A fitted model's guesses for possibly hypothetical materials (not calculations).

Pm-3m ScF3(110) on Fd-3m Ca2Ta2O7(100), fit 2 by ML-r2SCAN+rVV10 (remark: this method failed a lab check) -> work of separation W_sep 1.45 J/m²
tetragonal IrO₂(101) covered by rhombohedral RbHoSe₂(112̄0) by ML-r2SCAN+rVV10 (remark: this method failed a lab check) -> work of separation W_sep 1.32 J/m²
tetragonal Nd₂O₂Te(103) covered by tetragonal SrWO₄(001) by ML-r2SCAN+rVV10 (remark: this method failed a lab check) -> work of separation W_sep 0.98 J/m²
C2/m CuAl(001) on Fddd RuGa2(001), fit 2 by ML-r2SCAN+rVV10 (remark: this method failed a lab check) -> work of separation W_sep 3.02 J/m²
P4132 Ta3Al2C(110) on I4/mcm KN3(112) by ML-r2SCAN+rVV10 (remark: this method failed a lab check) -> work of separation W_sep 1.35 J/m²
orthorhombic Al₄CO₄(010) covered by monoclinic Ca₃WO₆(001) by ML-r2SCAN+rVV10 (remark: this method failed a lab check) -> work of separation W_sep 1.70 J/m²
Fdd2 Ba3P4(010) on Fm-3m CoSi2(111) by ML-r2SCAN+rVV10 (remark: this method failed a lab check) -> work of separation W_sep 1.22 J/m²
monoclinic BiO₂(111̄) covered by orthorhombic InOF(011) by ML-r2SCAN+rVV10 (remark: this method failed a lab check) -> work of separation W_sep 0.96 J/m²
cubic BaS(100) covered by orthorhombic KAuO₂(011), coincidence cell 2 by ML-r2SCAN+rVV10 (remark: this method failed a lab check) -> work of separation W_sep 0.49 J/m²
orthorhombic CuSe₂(010) covered by SnSe(100) [Pnma] by ML-r2SCAN+rVV10 (remark: this method failed a lab check) -> work of separation W_sep 0.43 J/m²
rhombohedral GaGeTe(0001) covered by orthorhombic Pd₃S(001) by ML-r2SCAN+rVV10 (remark: this method failed a lab check) -> work of separation W_sep 0.99 J/m²
orthorhombic TiGe₂(111) covered by rhombohedral Y₂C(0001) by ML-r2SCAN+rVV10 (remark: this method failed a lab check) -> work of separation W_sep 2.64 J/m²
cubic Cu₃NbSe₄(100) covered by cubic RbCl(100) by ML-r2SCAN+rVV10 (remark: this method failed a lab check) -> work of separation W_sep 0.59 J/m²
R-3m RbSmS2(10-14) on F-43m CdTe(110) by ML-r2SCAN+rVV10 (remark: this method failed a lab check) -> work of separation W_sep 0.37 J/m²
Fm-3m Mg2Sn(111) on Pnma SrZrO3(001) by ML-r2SCAN+rVV10 (remark: this method failed a lab check) -> work of separation W_sep 1.10 J/m²
cubic CoSi₂(111) covered by cubic CaTe(100) by ML-r2SCAN+rVV10 (remark: this method failed a lab check) -> work of separation W_sep 0.84 J/m²
P63mc BeO(0001)A on F-43m AlAs(110) by ML-r2SCAN+rVV10 (remark: this method failed a lab check) -> work of separation W_sep 1.21 J/m²
tetragonal MgGeP₂(001) covered by rhombohedral PtTe(0001) by ML-r2SCAN+rVV10 (remark: this method failed a lab check) -> work of separation W_sep 0.67 J/m²
cubic RuGe(100) covered by cubic YPt₃(110) by ML-r2SCAN+rVV10 (remark: this method failed a lab check) -> work of separation W_sep 3.84 J/m²
P63/mmc Zr2InN(0001) on Ia-3d Y3Al5O12(100) by ML-r2SCAN+rVV10 (remark: this method failed a lab check) -> work of separation W_sep 1.89 J/m²
cubic ZnS(100) covered by tetragonal CrO₂(110), coincidence cell 2 by ML-r2SCAN+rVV10 (remark: this method failed a lab check) -> work of separation W_sep 1.07 J/m²
orthorhombic BaZnF₄(110) covered by orthorhombic ZrGeTe₄(010) by ML-r2SCAN+rVV10 (remark: this method failed a lab check) -> work of separation W_sep 0.28 J/m²
tetragonal CuGaSe₂(110) covered by hexagonal Nb₄AlC₃(0001) by ML-r2SCAN+rVV10 (remark: this method failed a lab check) -> work of separation W_sep 2.57 J/m²
hexagonal AlN(112̄0) covered by tetragonal Ba₃SiO₅(110), coincidence cell 4 by ML-r2SCAN+rVV10 (remark: this method failed a lab check) -> work of separation W_sep 1.93 J/m²